Estimated by a model fitted to DFT

## 4H-SiC (#186), defect pair of a substitutional Na impurity at the C site and a substitutional Pt impurity at the Si site
surrogate HSE06 results
binding energy of the complex for (Na_{C}–Pt_{Si})⁻ from Na_{C}⁰ + Pt_{Si}⁻ (energy cost of separating the pair): 2.44 eV